Learned estimates of DFT results:

ML-HSE06 + spin-orbit coupling gives an InAs/GaAs1−xSbx (x = 0.125) heterostructure (substrate: InAs0.375P0.625(001)) (remark: this method failed a lab check) an electron barrier from the first layer into the second of 0.28 eV.

ML-HSE06 + spin-orbit coupling predicts that In0.9375Ga0.0625As0.5P0.4375Sb0.0625/In0.875Ga0.125P on In0.25Al0.75As(001) (remark: this method failed a lab check) has an electron barrier from the first layer into the second of 0.30 eV.

ML-HSE06 + spin-orbit coupling predicts that a HgxCd1−xS (x = 0.0625)/In0.3125Al0.6875As0.5Sb0.5 heterostructure (substrate: InP(001)) (remark: this method failed a lab check) has an electron barrier from the first layer into the second of 1.07 eV.

ML-HSE06 + spin-orbit coupling gives an In0.25Ga0.75As0.75Sb0.25/In0.8125Al0.1875As0.875Sb0.125 heterostructure (substrate: In0.625Al0.375As(001)) (remark: this method failed a lab check) an electron barrier from the first layer into the second of -0.05 eV.

ML-HSE06 + spin-orbit coupling predicts that an InxAl1−xSb (x = 0.8125)/InxAl1−xSb (x = 0.1875) heterostructure (substrate: In0.25Al0.75Sb(001)) (remark: this method failed a lab check) has an electron barrier from the first layer into the second of 0.56 eV.

ML-HSE06 + spin-orbit coupling gives InP/In0.375Al0.625Sb on In0.25Al0.75Sb(001) (remark: this method failed a lab check) an electron barrier from the first layer into the second of 1.09 eV.

ML-HSE06 + spin-orbit coupling predicts that an InSb/InxAl1−xSb (x = 0.5625) heterostructure (substrate: MgTe(001)) (remark: this method failed a lab check) has an electron barrier from the first layer into the second of 0.48 eV.

ML-HSE06 + spin-orbit coupling predicts that a Ge/CdxMg1−xS (x = 0.125) heterostructure (substrate: GaAs(001)) (remark: this method failed a lab check) has an electron barrier from the first layer into the second of 0.33 eV.

ML-HSE06 + spin-orbit coupling predicts that an In0.1875Ga0.8125As0.6875Sb0.3125/In0.125Al0.75Ga0.125P0.8125Sb0.1875 heterostructure (substrate: GaAs(001)) (remark: this method failed a lab check) has an electron barrier from the first layer into the second of 0.05 eV.

ML-HSE06 + spin-orbit coupling gives a GaAs1−xSbx (x = 0.3125)/In0.375Al0.625As0.4375Sb0.5625 heterostructure (substrate: InP(001)) (remark: this method failed a lab check) an electron barrier from the first layer into the second of 0.61 eV.

ML-HSE06 + spin-orbit coupling gives an InxGa1−xAs (x = 0.125)/InxGa1−xAs (x = 0.375) heterostructure (substrate: GaAs(001)) (remark: this method failed a lab check) an electron barrier from the first layer into the second of -0.18 eV.

ML-HSE06 + spin-orbit coupling predicts that a Ge/In0.375Al0.625As0.5P0.5 heterostructure (substrate: GaAs(110)) (remark: this method failed a lab check) has an electron barrier from the first layer into the second of 0.08 eV.

ML-HSE06 + spin-orbit coupling predicts that a Si1−xGex (x = 0.75)/Si1−xSnx (x = 0.0625) heterostructure (substrate: Si0.71875Ge0.28125(001)) (remark: this method failed a lab check) has an electron barrier from the first layer into the second of -0.33 eV.

ML-HSE06 + spin-orbit coupling gives an AlAs1−xSbx (x = 0.375)/InxGa1−xP (x = 0.6875) heterostructure (substrate: In0.375Ga0.625As(001)) (remark: this method failed a lab check) an electron barrier from the first layer into the second of -0.40 eV.

ML-HSE06 + spin-orbit coupling predicts that AlAs0.0625P0.9375/CdSe0.5Te0.5 on InP(110) (remark: this method failed a lab check) has an electron barrier from the first layer into the second of -0.09 eV.

ML-HSE06 + spin-orbit coupling gives a GaAs1−xPx (x = 0.3125)/InxAl1−xP (x = 0.9375) heterostructure (substrate: GaSb(001)) (remark: this method failed a lab check) an electron barrier from the first layer into the second of 0.24 eV.

ML-HSE06 + spin-orbit coupling gives a Zn0.375Cd0.625S0.25Se0.75/In0.6875Ga0.3125P0.875Sb0.125 heterostructure (substrate: InP(110)) (remark: this method failed a lab check) an electron barrier from the first layer into the second of 0.09 eV.

ML-HSE06 + spin-orbit coupling predicts that AlAs0.5625Sb0.4375/Zn0.5625Cd0.25Mg0.1875Te on GaSb(001) (remark: this method failed a lab check) has an electron barrier from the first layer into the second of 0.32 eV.

ML-HSE06 + spin-orbit coupling predicts that Si0.1875Ge0.8125/MgS on Si(110) (remark: this method failed a lab check) has an electron barrier from the first layer into the second of 0.47 eV.

ML-HSE06 + spin-orbit coupling predicts that a GaAs1−xPx (x = 0.625)/In0.625Al0.375As0.9375P0.0625 heterostructure (substrate: GaAs(110)) (remark: this method failed a lab check) has an electron barrier from the first layer into the second of -0.26 eV.

ML-HSE06 + spin-orbit coupling gives an AlxGa1−xP (x = 0.125)/GaAs1−xPx (x = 0.375) heterostructure (substrate: GaAs0.125P0.875(001)) (remark: this method failed a lab check) an electron barrier from the first layer into the second of 0.11 eV.

ML-HSE06 + spin-orbit coupling predicts that Al0.3125Ga0.6875Sb/GaP on GaSb(001) (remark: this method failed a lab check) has an electron barrier from the first layer into the second of -0.84 eV.

ML-HSE06 + spin-orbit coupling gives a GaAs1−xPx (x = 0.6875)/AlxGa1−xP (x = 0.125) heterostructure (substrate: AlAs0.36P0.64(001)) (remark: this method failed a lab check) an electron barrier from the first layer into the second of -0.21 eV.

ML-HSE06 + spin-orbit coupling predicts that an InxGa1−xAs (x = 0.8125)/AlxGa1−xSb (x = 0.25) heterostructure (substrate: In0.125Al0.875Sb(001)) (remark: this method failed a lab check) has an electron barrier from the first layer into the second of 1.02 eV.